# Predictions of a model fitted to DFT for possibly hypothetical materials

Task: estimate the ML-r2SCAN result for crystalline Ta3Nb on amorphous HfO2 (remark: a learned potential made the glass).
Answer: unrelaxed work of adhesion 3.24 J m⁻²